Surrogate-model predictions

## Si-I, Cu_i-Mn_i complex
surrogate HSE06 results
complex binding energy with E_F at the valence band's top: -0.31 eV

## monoclinic HfO2, K on Hf's site next to S on O's site
ML-HSE06 results
binding energy in the neutral charge state: 4.03 eV